A fitted model's guesses for possibly hypothetical materials (not calculations).

At the ML-r²SCAN+rVV10 level, the SnBi2Te4 bilayer (remark: this method failed a lab check) shows a work of separation of 0.310 J/m^2. According to ML-r²SCAN+rVV10, the LaSe bilayer (remark: this method failed a lab check) has a work of separation of 0.347 J/m^2. According to ML-r²SCAN+rVV10, the NiPO3 bilayer (remark: this method failed a lab check) has a work of separation of 0.326 J/m^2. According to ML-r²SCAN+rVV10, the NiPS3 bilayer (remark: this method failed a lab check) has a work of separation of 0.276 J/m^2. According to ML-r²SCAN+rVV10, the NbCrTe5 bilayer (remark: this method failed a lab check) has a work of separation of 0.399 J/m^2. At the ML-r²SCAN+rVV10 level, the PtI2O6 bilayer (remark: this method failed a lab check) shows a work of separation of 0.770 J/m^2. According to ML-r²SCAN+rVV10, the VF4 bilayer (remark: this method failed a lab check) has a work of separation of 0.268 J/m^2. According to ML-r²SCAN+rVV10, the PtTeSe bilayer (remark: this method failed a lab check) has a work of separation of 0.387 J/m^2. According to ML-r²SCAN+rVV10, bilayer CrBr3 (remark: this method failed a lab check) has a work of separation of 0.202 J/m^2. According to ML-r²SCAN+rVV10, bilayer Ta2Te (remark: this method failed a lab check) has a work of separation of 0.524 J/m^2. According to ML-r²SCAN+rVV10, the TiSiTe bilayer (remark: this method failed a lab check) has a work of separation of 0.459 J/m^2. According to ML-r²SCAN+rVV10, the PdAsS bilayer (remark: this method failed a lab check) has a work of separation of 0.458 J/m^2. At the ML-r²SCAN+rVV10 level, bilayer ZnAs2O4 (remark: this method failed a lab check) shows a work of separation of 0.353 J/m^2. At the ML-r²SCAN+rVV10 level, the TaRuS4 bilayer (remark: this method failed a lab check) shows a work of separation of 0.364 J/m^2. According to ML-r²SCAN+rVV10, bilayer MgAl2Te4 (remark: this method failed a lab check) has a work of separation of 0.226 J/m^2. According to ML-r²SCAN+rVV10, the GeAsSe bilayer (remark: this method failed a lab check) has a work of separation of 0.272 J/m^2.